{"compound": "ML BiOI contacted by In(001)", "method": "ML-r²SCAN+rVV10 with HSE06 band edges", "remark": "this method failed a lab check", "E_c − E_F at the interface [eV]": -0.42}
{"compound": "ML GeS contacted by Rh(111)", "method": "ML-r²SCAN+rVV10 with HSE06 band edges", "remark": "this method failed a lab check", "E_c − E_F at the interface [eV]": 0.89}
{"compound": "ML ZrS2 contacted by Y(0001)", "method": "ML-r²SCAN+rVV10 with HSE06 band edges", "remark": "this method failed a lab check", "E_c − E_F at the interface [eV]": 0.44}
{"compound": "ML α-In2Se3 (octahedral In down) contacted by Au(110)", "method": "ML-r²SCAN+rVV10 with HSE06 band edges", "remark": "this method failed a lab check", "E_c − E_F at the interface [eV]": -0.49}
{"compound": "monolayer PtSe2 on Tl(10-10)", "method": "ML-r²SCAN+rVV10 with HSE06 band edges", "remark": "this method failed a lab check", "E_c − E_F at the interface [eV]": 0.62}
{"compound": "ML phosphorene contacted by As(01-12)", "method": "ML-r²SCAN+rVV10 with HSE06 band edges", "remark": "this method failed a lab check", "E_c − E_F at the interface [eV]": 0.61}
{"compound": "ML ZrSe2 contacted by 1T-TaSe2", "method": "ML-r²SCAN+rVV10 with HSE06 band edges", "remark": "this method failed a lab check", "E_c − E_F at the interface [eV]": 0.26}
{"compound": "monolayer Bi2Se3 on AuIn2(111)", "method": "ML-r²SCAN+rVV10 with HSE06 band edges", "remark": "this method failed a lab check", "E_c − E_F at the interface [eV]": -0.85}
{"compound": "ML SnS contacted by IrO2(110)", "method": "ML-r²SCAN+rVV10 with HSE06 band edges", "remark": "this method failed a lab check", "E_c − E_F at the interface [eV]": 1.14}
{"compound": "ML HfSe2 contacted by CoSi2(110)", "method": "ML-r²SCAN+rVV10 with HSE06 band edges", "remark": "this method failed a lab check", "E_c − E_F at the interface [eV]": 0.30}
{"compound": "ML MoSSe (Se side down) contacted by Tl(0001)", "method": "ML-r²SCAN+rVV10 with HSE06 band edges", "remark": "this method failed a lab check", "E_c − E_F at the interface [eV]": 0.45}
{"compound": "ML SnO contacted by AuIn2(111)", "method": "ML-r²SCAN+rVV10 with HSE06 band edges", "remark": "this method failed a lab check", "E_c − E_F at the interface [eV]": 1.69}
{"compound": "ML MoSi2N4 contacted by HfN(100)", "method": "ML-r²SCAN+rVV10 with HSE06 band edges", "remark": "this method failed a lab check", "E_c − E_F at the interface [eV]": -0.15}
{"compound": "ML WSSe (Se side down) contacted by graphite", "method": "ML-r²SCAN+rVV10 with HSE06 band edges", "remark": "this method failed a lab check", "E_c − E_F at the interface [eV]": 1.21}
{"compound": "monolayer PtS2 on Ag(110)", "method": "ML-r²SCAN+rVV10 with HSE06 band edges", "remark": "this method failed a lab check", "E_c − E_F at the interface [eV]": 0.77}
{"compound": "ML Bi2Te3 contacted by Pd(111)", "method": "ML-r²SCAN+rVV10 with HSE06 band edges", "remark": "this method failed a lab check", "E_c − E_F at the interface [eV]": -0.41}
{"compound": "ML α-In2Se3 (tetrahedral In down) contacted by RuO2(110)", "method": "ML-r²SCAN+rVV10 with HSE06 band edges", "remark": "this method failed a lab check", "E_c − E_F at the interface [eV]": 0.96}
{"compound": "ML SnSe contacted by Ta2Se", "method": "ML-r²SCAN+rVV10 with HSE06 band edges", "remark": "this method failed a lab check", "E_c − E_F at the interface [eV]": 0.63}
{"compound": "monolayer Bi2Te3 on IrO2(110)", "method": "ML-r²SCAN+rVV10 with HSE06 band edges", "remark": "this method failed a lab check", "E_c − E_F at the interface [eV]": -0.32}
{"compound": "ML PbI2 contacted by TiC(100)", "method": "ML-r²SCAN+rVV10 with HSE06 band edges", "remark": "this method failed a lab check", "E_c − E_F at the interface [eV]": 0.29}
{"compound": "monolayer PdS2 on Pt(111)", "method": "ML-r²SCAN+rVV10 with HSE06 band edges", "remark": "this method failed a lab check", "E_c − E_F at the interface [eV]": 0.79}
{"compound": "ML MoS2 contacted by W(110)", "method": "ML-r²SCAN+rVV10 with HSE06 band edges", "remark": "this method failed a lab check", "E_c − E_F at the interface [eV]": 0.79}
{"compound": "ML MoS2 contacted by VN(100)", "method": "ML-r²SCAN+rVV10 with HSE06 band edges", "remark": "this method failed a lab check", "E_c − E_F at the interface [eV]": 0.22}
{"compound": "ML Bi2Se3 contacted by Co(10-10)", "method": "ML-r²SCAN+rVV10 with HSE06 band edges", "remark": "this method failed a lab check", "E_c − E_F at the interface [eV]": -0.58}
{"compound": "ML MoSe2 contacted by AuIn2(111)", "method": "ML-r²SCAN+rVV10 with HSE06 band edges", "remark": "this method failed a lab check", "E_c − E_F at the interface [eV]": 0.61}
{"compound": "ML WSSe (S side down) contacted by Sb(0001)", "method": "ML-r²SCAN+rVV10 with HSE06 band edges", "remark": "this method failed a lab check", "E_c − E_F at the interface [eV]": 0.26}
{"compound": "ML WSSe (Se side down) contacted by ZrSiTe", "method": "ML-r²SCAN+rVV10 with HSE06 band edges", "remark": "this method failed a lab check", "E_c − E_F at the interface [eV]": 1.62}
{"compound": "monolayer SnO on TiS2", "method": "ML-r²SCAN+rVV10 with HSE06 band edges", "remark": "this method failed a lab check", "E_c − E_F at the interface [eV]": 3.22}
{"compound": "ML ZrNCl contacted by Cd(10-10)", "method": "ML-r²SCAN+rVV10 with HSE06 band edges", "remark": "this method failed a lab check", "E_c − E_F at the interface [eV]": 0.16}
{"compound": "monolayer BiOI on Td-WTe2", "method": "ML-r²SCAN+rVV10 with HSE06 band edges", "remark": "this method failed a lab check", "E_c − E_F at the interface [eV]": -0.10}
{"compound": "ML SnSe2 contacted by W(100)", "method": "ML-r²SCAN+rVV10 with HSE06 band edges", "remark": "this method failed a lab check", "E_c − E_F at the interface [eV]": 0.29}
{"compound": "ML GaS contacted by Ir(110)", "method": "ML-r²SCAN+rVV10 with HSE06 band edges", "remark": "this method failed a lab check", "E_c − E_F at the interface [eV]": 0.93}